Task: estimate the ML-r²SCAN with HSE06's shift result for a-Se48Si25Ge21Sb6 (remark: a learned potential made the glass; this method failed a lab check).
Answer: predicted Tauc gap 1.2 eV

Task: estimate the ML-r²SCAN+rVV10 result for the AgMg3Pd(NbO4)3(110) surface (space group C2/c, monoclinic).
Answer: surface energy 1.2 J/m²